# ML estimates

ML-HSE06 with spin–orbit coupling predicts that the In0.125Ga0.875As0.8125Sb0.1875/Al0.4375Ga0.5625As0.25Sb0.75 interface on a (001) GaAs substrate (remark: this method failed a lab check) has an electron barrier from the first layer into the second of 0.29 eV.
ML-r2SCAN meta-GGA gives amorphous silicon tungsten oxynitride (W/(Si+W) = 0.4, N/(N+O) = 0.48) (remark: a learned potential made the glass) a static dielectric constant of 9.9.